Surrogate-model predictions

ML-predicted HSE06 predicts that Ti diffusing interstitially in orthorhombic HfO2 (space group Pca21) (polar orthorhombic, neutral) has a migration barrier of 2.31 eV.
ML-HSE06 gives V_{Ge}-mediated Fe_{Ge} diffusion in cubic Ge (space group Fd-3m) (diamond-cubic, +2 charge state) a migration barrier of 1.24 eV.
estimated r²SCAN gives Mg migration by the interstitial mechanism in Si2N2O (space group Cmc21) (orthorhombic, charge 0) a migration barrier of 0.72 eV.
ML-predicted HSE06 gives Si diffusing interstitially in hexagonal WSe2 (space group P63/mmc) (bulk 2H, +2 charge state) a migration barrier of 1.33 eV.
ML-estimated r²SCAN predicts that Mn migration by the vacancy mechanism in SiC (space group P63mc) (4H, on Si's site, paired with a vacancy of Si, charge +2) has a migration barrier of 5.21 eV.
surrogate HSE06 gives Pt diffusing interstitially in hexagonal BeO (space group P63mc) (wurtzite, +2 charge state) a migration barrier of 1.77 eV.
ML-estimated r²SCAN predicts that Al diffusing interstitially in monoclinic ZrO2 (space group P21/c) (monoclinic, +3 charge state) has a migration barrier of 2.21 eV.
surrogate HSE06 predicts that B diffusing interstitially in hexagonal GaN (space group P63mc) (wurtzite, -1 charge state) has a migration barrier of 1.83 eV.